Estimates, from a fitted model

Columns: ML-estimated Debye temperature [kelvins]; ML-estimated highest optical phonon frequency [cm⁻¹]; ML-estimated volume per atom [Å³]
Rb<sub>2</sub>Cu<sub>3</sub>(SO)<sub>2</sub>, 230 640 20.0
Zr5B2Ge (space group I4/mcm), 400 510 17.29
BaCd0.15Mn1.85Bi2, 160 200 29.8
NbTaTiMnZr, 280 290 17.57
Li<sub>2</sub>Cd<sub>3</sub>S<sub>4</sub>, 260 370 21.4
Li<sub>2</sub>HgS<sub>0.4</sub>Se<sub>1.6</sub>, 210 370 20.8
Co<sub>19</sub>Cr<sub>19</sub>Ge<sub>9</sub>Mn<sub>19</sub>Ni<sub>34</sub>, 400 290 12.08
K<sub>6</sub>LaSi<sub>2</sub>Rh<sub>4</sub>F<sub>22</sub>, 280 720 15.38
SrAgN, 270 530 19.67
Ni<sub>4</sub>LuAu, 310 310 13.82
SnPt2O, 180 430 15.76
PrRhAl<sub>4</sub>As<sub>2</sub>, 350 370 19.21
Mn<sub>3</sub>RhSi, 470 390 13.37
LaNi<sub>2</sub>P<sub>1.34</sub>Zn<sub>0.66</sub>, 340 310 16.19
GdSiPd, 270 310 19.00
NbSbS<sub>2</sub>, 270 400 21.0
EuAs2S2, 230 340 24.3
Nb<sub>3</sub>Ni<sub>4</sub>, 380 310 13.72
FeNiO, 380 440 10.69
La<sub>0.77</sub>Hf<sub>0.23</sub>, 150 120 33.4
Ni<sub>0.85</sub>V<sub>2</sub>Se<sub>3.8</sub>S<sub>0.2</sub>, 280 330 17.72
Sr<sub>2</sub>CuTe<sub>0.64</sub>W<sub>0.36</sub>O<sub>6</sub>, 400 800 12.48
La7Ge9Ru3Rh14, 280 260 17.96
Ta<sub>2</sub>V<sub>3.46</sub>Si<sub>0.54</sub>, 360 420 14.96
GdRu, 230 190 20.4
NiBi<sub>2</sub>, 160 180 23.3
Pd<sub>2</sub>S<sub>7</sub>, 210 490 21.4
Al3.64Sn8Pt1.36, 240 260 22.9
Na<sub>3</sub>Mg<sub>2</sub>MnAs<sub>3</sub>, 280 300 22.6
SrSeSi<sub>3</sub>, 350 450 22.5
CeSn6V6 (space group P6/mmm), 370 320 18.90
Mn<sub>3</sub>Ge<sub>2</sub>Se<sub>6</sub>, 200 310 23.2